Within ML-hybrid DFT (HSE06), Rb2NpBr4F2 in C2/m is found to have an estimated VBM–CBM gap of 3.3 eV.
Within ML-G0W0 with spin-orbit coupling, Be1 Fr3 Te3 in P-1 is found to have an estimated VBM–CBM gap of 2.4 eV.